Machine-learning estimates, not calculations

formula; method; remark; work of interfacial separation [J/m²]
SnO2(100)/ThCu2P2(0001) junction; ML-estimated r2SCAN+rVV10; -; 0.69
Y3Ge4(001)/Ge(111) junction; ML-estimated r2SCAN+rVV10; this method failed a lab check: work of separation; 1.77